LaSc0.5Al0.5O3–NaSbO3 heterointerface, pseudomorphic on KTaO3(001) by an ML model of a dielectric-dependent hybrid with spin–orbit coupling (remark: this method failed a lab check) -> conduction band offset ΔEc (positive if lower in the first layer) -3.94 eV
Ca0.5Sr0.5HfO3–Ag0.5K0.5NbO3 heterointerface, pseudomorphic on PrScO3(001) by an ML model of a dielectric-dependent hybrid with spin–orbit coupling (remark: this method failed a lab check) -> conduction band offset ΔEc (positive if lower in the first layer) -2.97 eV
KNb0.75Ta0.25O3–PbSnO3 heterointerface, pseudomorphic on YInO3(001) by an ML model of a dielectric-dependent hybrid with spin–orbit coupling (remark: this method failed a lab check) -> conduction band offset ΔEc (positive if lower in the first layer) 0.53 eV
PbZrO3–BaTi0.75Sn0.25O3 heterointerface, pseudomorphic on SrZrO3(001) by an ML model of a dielectric-dependent hybrid with spin–orbit coupling (remark: this method failed a lab check) -> conduction band offset ΔEc (positive if lower in the first layer) -0.82 eV
β-Ga2O3–β-Ga0.5Al1.5O3 heterointerface, pseudomorphic on β-Al0.25Ga1.75O3(001) by an ML model of a dielectric-dependent hybrid with spin–orbit coupling (remark: this method failed a lab check) -> conduction band offset ΔEc (positive if lower in the first layer) 1.30 eV
β-In0.5Ga1.5O3/β-Ga2O3 on β-Al1.25In0.5Ga0.25O3(−201) by an ML model of a dielectric-dependent hybrid with spin–orbit coupling (remark: this method failed a lab check) -> conduction band offset ΔEc (positive if lower in the first layer) 0.10 eV
La0.5Bi0.5ScO3/KTaO3 on Sr0.5Pb0.5TiO3(001) by an ML model of a dielectric-dependent hybrid with spin–orbit coupling (remark: this method failed a lab check) -> conduction band offset ΔEc (positive if lower in the first layer) -1.08 eV
LaScO3–PbHf0.5Zr0.5O3 heterointerface, pseudomorphic on KTaO3(001) by an ML model of a dielectric-dependent hybrid with spin–orbit coupling (remark: this method failed a lab check) -> conduction band offset ΔEc (positive if lower in the first layer) -2.46 eV
LaIn0.75Sc0.25O3–Ca0.5Sr0.5ZrO3 heterointerface, pseudomorphic on NaSbO3(001) by an ML model of a dielectric-dependent hybrid with spin–orbit coupling (remark: this method failed a lab check) -> conduction band offset ΔEc (positive if lower in the first layer) -0.32 eV
LaAlO3/AgTaO3 on LSAT(001) by an ML model of a dielectric-dependent hybrid with spin–orbit coupling (remark: this method failed a lab check) -> conduction band offset ΔEc (positive if lower in the first layer) -1.66 eV
β-Al0.25In0.5Ga1.25O3–β-In0.5Al1.5O3 heterointerface, pseudomorphic on β-Ga2O3(010) by an ML model of a dielectric-dependent hybrid with spin–orbit coupling (remark: this method failed a lab check) -> conduction band offset ΔEc (positive if lower in the first layer) 1.13 eV
LaScO3–Ba0.5Ca0.5Sn0.75Ti0.25O3 heterointerface, pseudomorphic on La0.5Bi0.5Al0.5Sc0.5O3(001) by an ML model of a dielectric-dependent hybrid with spin–orbit coupling (remark: this method failed a lab check) -> conduction band offset ΔEc (positive if lower in the first layer) -1.61 eV
β-In0.25Al0.75GaO3–β-Ga1.5Al0.5O3 heterointerface, pseudomorphic on β-In0.25Ga1.75O3(010) by an ML model of a dielectric-dependent hybrid with spin–orbit coupling (remark: this method failed a lab check) -> conduction band offset ΔEc (positive if lower in the first layer) -0.08 eV
SrZrO3/KNbO3 on NdScO3(001) by an ML model of a dielectric-dependent hybrid with spin–orbit coupling (remark: this method failed a lab check) -> conduction band offset ΔEc (positive if lower in the first layer) -2.50 eV
β-AlGa0.75In0.25O3–β-AlGaO3 heterointerface, pseudomorphic on β-In0.25Ga1.75O3(010) by an ML model of a dielectric-dependent hybrid with spin–orbit coupling (remark: this method failed a lab check) -> conduction band offset ΔEc (positive if lower in the first layer) 0.40 eV
Pb0.5Sr0.5TiO3–CaTiO3 heterointerface, pseudomorphic on SrTiO3(001) by an ML model of a dielectric-dependent hybrid with spin–orbit coupling (remark: this method failed a lab check) -> conduction band offset ΔEc (positive if lower in the first layer) 0.17 eV